Crystal; Space group; System; Functional; Remark; Result
InAlP (87.5% In)/In0.0625Al0.5625Ga0.375As heterojunction (substrate: GaAs(001)); -; -; ML-HSE06 with spin–orbit coupling; this method failed a lab check; conduction band step from In0.875Al0.125P to In0.0625Al0.5625Ga0.375As 0.35 eV
Cs6BSb3(001) surface; P21/m; from the bulk band edges; ML-r²SCAN+rVV10; -; E_vac − E_VBM 1.86 eV